Predictions of a model fitted to DFT for possibly hypothetical materials

compound & symmetry & system & method & E$_{f}$ [eV] \\
\hline
Ni$_{15}$AlSn$_{4}$ & P4/mmm & neutral point defect V$_{Al}$, Al-rich & ML-PBEsol & 3.3 \\
Fe2Se3S & Pm & neutral S vacancy, S-rich & ML-r2SCAN & 2.9 \\
Li4Zn2Si5Ge4O22 & Pcca & neutral Ge vacancy, Ge-rich & ML-r2SCAN & 9.9 \\
CdAsS$_{2}$ & P6$_{3}$mc & neutral point defect V$_{S}$, S-rich & ML-r2SCAN & 1.5 \\
Ba2TaTiN10 & R3m & neutral N vacancy, N-rich & ML-r2SCAN & -0.6 \\
Sm2Ni5Fe5 & Pmmm & neutral Fe vacancy, Fe-rich & ML-r2SCAN & 1.5 \\
Hf$_{5}$Ag$_{2}$Cu$_{3}$Au$_{3}$Sn$_{2}$ & P6$_{3}$mc & neutral point defect V$_{Cu}$, Cu-rich & ML-r²SCAN+rVV10 & 1.4 \\
HoCuSb$_{2}$ & P4/nmm & neutral point defect V$_{Sb}$, Sb-rich & ML-r2SCAN & 0.8 \\
Mn6Sn & C2/m & neutral Sn vacancy, Sn-rich & ML-r2SCAN & 1.8 \\
TiNi$_{5}$Ge & Fm$\bar{3}$m & neutral point defect V$_{Ti}$, Ti-rich & ML-r2SCAN & 3.0 \\
ZnGa$_{2}$Si$_{2}$O$_{7}$F$_{2}$ & Pnma & neutral point defect V$_{F}$, F-rich & ML-r2SCAN & 5.8 \\
Cu$_{2}$ZnMnSe$_{4}$ & I$\bar{4}$ & neutral point defect V$_{Se}$, Se-rich & ML-r2SCAN & 2.1 \\
V$_{2}$AlN & P6$_{3}$/mmc & neutral point defect Vac$_{Al}$, Al-rich & ML-r2SCAN & 2.6 \\
Bi$_{15}$Mg$_{32}$NbO$_{72}$ & P3 & neutral point defect V$_{Bi}$, Bi-rich & ML-r2SCAN & 7.6 \\
AlV3O6 & C2 & neutral V vacancy, V-rich & ML-r2SCAN & 3.6 \\
ScCo12B6 & R-3m & neutral Sc vacancy, Sc-rich & ML-r2SCAN & 4.1 \\